Estimates, from a fitted model

For each compound: ML-estimated band gap energy [eV]; ML-estimated Debye temperature θ_D [K]; ML-estimated bulk modulus [GPa]; ML-estimated atomic volume Ω [Å^3]; ML-estimated dielectric constant
CaFeSe₂ (P4̄2c, no. 112) = 1.13 220 45 24.0 13.3
Cs₂SnI₁.₄Cl₄.₆ = 2.96 120 10 34.3 6.7
Sb₀.₁₁Bi₀.₈₉SeI = 1.33 130 22 32.3 42.6
CdLi₂Se₄Si = 2.82 230 43 23.6 8.3
BaCuS2 = 1.46 270 51 22.9 14.5
cubic antiperovskite AsNSr₃ = 1.21 310 55 26.1 31.1
Mn0.5Si0.5O2 = 2.16 600 80 11.03 8.0
Lu₀.₆₅Nd₀.₃₅VO₄ = 3.58 400 130 13.54 11.2
Cu₂EuSe₄Si = 2.18 220 54 22.8 11.1
Li₂Te₃Zn₂ = 2.40 210 34 25.6 10.5
Cs₁.₉₇Na₀.₀₃MgH₄ = 4.50 200 13 22.1 8.2
MnO₃Rb₂ = 1.56 270 48 17.50 8.9
CdAgPS4 = 2.71 230 39 21.8 10.1
Cd0.92Mg0.08Se = 1.94 180 53 27.7 9.5
CoInO₃ = 1.48 470 200 10.30 15.6
Ta2Pd3O8 = 1.88 350 130 12.13 16.6